## TiAl(101)/Co2Si-type Ni2Si(100)
ML-r²SCAN+rVV10 results
remark: this method failed a lab check
work of separation: 3.9 J/m²

## Ca(111) on B-ended W2B(001) (CuAl2 structure)
ML-r²SCAN+rVV10 results
remark: this method failed a lab check
work of separation: 2.4 J/m²

## Zr(0001)/olivine-type Mg2SiO4(100)
ML-r²SCAN+rVV10 results
remark: this method failed a lab check
work of separation: 1.5 J/m²

## CoAl(110) on Sn-ended Zr2SnC(0001) (211 MAX structure)
ML-r²SCAN+rVV10 results
remark: this method failed a lab check
work of separation: 2.8 J/m²

## Mg(0001) on CaO(110) (rock salt structure)
ML-r²SCAN+rVV10 results
remark: this method failed a lab check
work of separation: 1.3 J/m²

## CuPd(110)/lithium niobate-type LiTaO3(11−20)
ML-r²SCAN+rVV10 results
remark: this method failed a lab check
work of separation: 1.2 J/m²

## TiN(001)/B-type pentoxide-type Nb2O5(100)
ML-r²SCAN+rVV10 results
remark: this method failed a lab check
work of separation: 1.4 J/m²

## Pb(001)/rock salt-type KCl(001)
ML-r²SCAN+rVV10 results
remark: this method failed a lab check
work of separation: 0.2 J/m²

## Cr(110) on C-ended WC(0001) (tungsten carbide structure)
ML-r²SCAN+rVV10 results
remark: this method failed a lab check
work of separation: 6.6 J/m²

## Pb(001)/In2O3(110) (bixbyite type)
ML-r²SCAN+rVV10 results
remark: this method failed a lab check
work of separation: 0.9 J/m²

## Nb(110)/orthorhombic perovskite-type LaInO3(010)
ML-r²SCAN+rVV10 results
remark: this method failed a lab check
work of separation: 3.4 J/m²

## Co(0001)/WSi-ended W5Si3-type W5Si3(110)
ML-r²SCAN+rVV10 results
remark: this method failed a lab check
work of separation: 4.6 J/m²